ML estimates for known or invented materials (not first-principles results):

Calculations on AgCSe2 in P21 (at 300 K) with ML-r²SCAN yield a lattice thermal conductivity without isotope scattering of 0.5 W/m-K.
Calculations on TiIn9RuO19 in No. 19 (evaluated at temperature T = 300 K) with ML-r2SCAN+U yield a lattice thermal conductivity without isotope scattering of 3.0 W/m-K.
Calculations on Co2O(TeO3) in No. 198 (temperature: 300) with ML-r²SCAN yield an isotope-pure κ_ph at T = 300 K, averaged over directions (BTE, r2SCAN) of 2.5 W/m-K.
Calculations on TiP2TeSe5 in No. 9 (evaluated at temperature T = 300 K) with ML-r²SCAN yield a lattice thermal conductivity without isotope scattering of 1.5 W/m-K.